Formula; Symmetry; Case; Method; Result
C14H16AtNO4; P21; -; ML-r²SCAN+rVV10; hole mass 8.2 m_e
Ti2Al2MgO8; #147; -; ML-r2SCAN; hole mass 6.9 m_e
TaLiN2; #166; -; ML-r2SCAN; hole mass 0.65 m_e
MgYRbKF7; #8; -; ML-r2SCAN; hole mass 15.7 m_e
Mn2Ni3O7; #36; -; ML-r²SCAN+U; hole mass 5.7 m_e
In2Ca2TlCl7; #166; -; ML-r²SCAN+rVV10; hole mass 2.82 m_e
YScTe3; #70; carriers: holes; ML-HSE06 with spin-orbit coupling where it matters, averaged at 300 K, over all directions; mean hole mass in HSE06 0.294 mₑ
In2Ag2SiSe6; #9; -; ML-r²SCAN+rVV10; hole mass 1.09 m_e
Ge2As2Se5; P-3m1; -; ML-r²SCAN+rVV10; hole mass 0.297 m_e
Sr10Cu5WMo4O30; C2/m; -; ML-r2SCAN; hole mass 3.3 m_e
AlInSe2; #8; -; ML-r²SCAN+rVV10; hole mass 0.50 m_e
MoTiMnO6; #163; -; ML-r²SCAN+U; hole mass 2.69 m_e
MgBaSbF; #129; -; ML-HSE06 with spin-orbit coupling where it matters, averaged at 300 K, over all directions; mean hole mass in HSE06 0.54 mₑ
C4H6N4O7; P-1; -; ML-r²SCAN+rVV10; hole mass 9.5 m_e
Sn2KICl4; #140; -; ML-r²SCAN+rVV10; hole mass 1.34 m_e
ScCuOTe; #129; -; ML-r2SCAN; hole mass 0.45 m_e
In2WN4; Imma; -; ML-r2SCAN; hole mass 1.01 m_e
B2TeF6; C2; -; ML-r²SCAN+rVV10; hole mass 1.82 m_e
Mn2CaMgO6; #65; -; ML-r²SCAN+U; hole mass 2.12 m_e
RuAsP; #19; -; ML-r2SCAN; hole mass 0.74 m_e
SnHgKBr5; #1; -; ML-r²SCAN+rVV10; hole mass 1.18 m_e
La6Zr2S6O7; P21/c; -; ML-r²SCAN+rVV10; hole mass 1.52 m_e
Mg12Se12S5O35; #36; -; ML-r2SCAN; hole mass 13.1 m_e
Tl9Nb4K3S16; #139; -; ML-r2SCAN; hole mass 1.21 m_e
Al3GaSi3GeSe3S9; P-31m; -; ML-r²SCAN, averaged at 300 K, over all directions; mean hole mass 1.56 mₑ
SnNi8Cu3Mg3O16; #12; -; ML-r²SCAN+U; hole mass 2.94 m_e
ZrNa2GeTe4; #10; -; ML-r²SCAN+rVV10; hole mass 0.36 m_e
In2H7C5SN3; #187; -; ML-r²SCAN+rVV10; hole mass 1.82 m_e
InPO4 (indium orthophosphate); #60; -; ML-r²SCAN+rVV10, averaged at 300 K; mean hole mass 3.6 mₑ
orthorhombic dysprosium indate; -; -; ML-r²SCAN+U; hole mass 1.74 m_e
W2CuAc2La4O13Cl5; #2; -; ML-r²SCAN+rVV10; hole mass 11.1 m_e
Cs3NaPt2(CN)8·3H2O; C2/c; -; ML-r²SCAN+rVV10; hole mass 1.14 m_e